Approximate values: calculated results with some random noise added.

If you need the acceptor ionization energy (0/-1) for a substitutional Ge impurity at the Al site adjacent to an O vacancy defect in corundum (aluminum(III) oxide) (remark: Ge_Al–v_O can rearrange into a lower defect), approximate r2SCAN gives about 4.73 eV.
According to approximate HSE06, the (+4/+3) CTL above the VBM for a substitutional N impurity at the O site in bixbyite diindium trioxide (Ia$\bar{3}$) equals 0.67 eV.
For an O vacancy defect adjacent to H in an interstitial position in bixbyite diindium trioxide (Ia$\bar{3}$) (remark: the atom fills the vacancy), approximate HSE06 gives the (+3/+1) CTL above the VBM as 2.2 eV.
For a substitutional O impurity at the N site in hexagonal boron nitride, we find the approximate PBE0 (+1/0) CTL above the VBM to be about 4.5 eV.
The approximate PBE0 value of the (+3/+1) CTL above the VBM for a substitutional F impurity at the O site adjacent to a substitutional N impurity at the O site in alpha-quartz germanium(IV) oxide (P3$_{1}$21) (remark: the host may rearrange around F_O–N_O(+3); F_O–N_O(+3) may not be converged; F_O–N_O(+1) has rearranged away from the named sites) is about 1.09 eV.
For the (+2/0) CTL above the VBM for Be on B's site next to a vacancy of N in h-BN (P63/mmc), the approximate HSE06 value is 0.1 eV.
Our approximate HSE06 estimate of the (+7/+4) CTL above the VBM for C on O's site next to Cl on O's site in monoclinic ZrO2 (P21/c) (remark: the host may rearrange around C_O–Cl_O(+7); C_O–Cl_O(+7) may not be converged; a level of C_O–Cl_O may be missing) is 2.67 eV.
Next is a substitutional S impurity at the C site adjacent to a C interstitial in 4H-carborundum (remark: S_C–C_i(+2) is lower with its parts further apart), where approximate HSE06 puts the (+2/+1) CTL above the VBM at 1.0 eV.
For the (+1/0) CTL above the VBM for N on O's site next to Sc on Mg's site in MgO (Fm-3m), the approximate PBE0 value is about 2.1 eV.
For a system consisting of a substitutional N impurity at the O site adjacent to a substitutional Si impurity at the Zr site in m-zirconium(IV) oxide, the approximate HSE06 (+2/-1) CTL above the VBM is 2.8 eV.
In the case of substitutional S adjacent to substitutional Zn in diamond cubic elemental silicon (remark: at or just beyond a band edge in HSE06), the acceptor ionization energy (0/-1) from approximate r2SCAN is about 0.8 eV.
The entry for Nb on Zr's site next to Si on Zr's site in monoclinic ZrO2 (P21/c) records the approximate HSE06 acceptor ionization energy (0/-1) as 3.90 eV.
The approximate HSE06 prediction for the (+2/+1) CTL above the VBM of substitutional Ag adjacent to H in an interstitial position in diamond cubic elemental silicon (remark: at or just beyond a band edge in HSE06) is about 0.27 eV.
